tetragonal CdSnP₂(110) on a trigonal La₂O₂Se(0001) substrate was studied in ML-r²SCAN+rVV10 with HSE06 band edges, where its valence band lineup (film measured from the substrate) equals 0.6 eV.

chalcopyrite CuAlTe₂(110) on a GeO₂(01-11) [P3₂21] substrate was studied in ML-r²SCAN+rVV10 with HSE06 band edges, where its valence band lineup (film measured from the substrate) equals 3.6 eV.

Within ML-r²SCAN+rVV10 with HSE06 band edges, α-BaCu₂Se₂(001) on a cubic C(100) substrate is found to have a valence band lineup (film measured from the substrate) of 0.7 eV.

cubic NaCl(100) on a tetragonal Cu₂CdSnS₄(001) substrate was studied in ML-r²SCAN+rVV10 with HSE06 band edges, where its valence band lineup (film measured from the substrate) equals -2.7 eV.

Within ML-r²SCAN+rVV10 with HSE06 band edges, trigonal Rb₂PtC₂(10-10) on a rhombohedral YOF(0001) substrate is found to have a valence band lineup (film measured from the substrate) of 5.5 eV.

Within ML-r²SCAN+rVV10 with HSE06 band edges, cubic GaP(110) on a rhombohedral GeSb₂Te₄(0001) substrate is found to have a valence band lineup (film measured from the substrate) of -0.6 eV.

Within ML-r²SCAN+rVV10 with HSE06 band edges, Pnma LaInO3(100) on I-42d AgAlTe2(103) is found to have a valence band lineup (film measured from the substrate) of -2.4 eV.

Fd-3m C(100) on Pnma LaInO3(110) was studied in ML-r²SCAN+rVV10 with HSE06 band edges, where its valence band lineup (film measured from the substrate) equals 1.7 eV.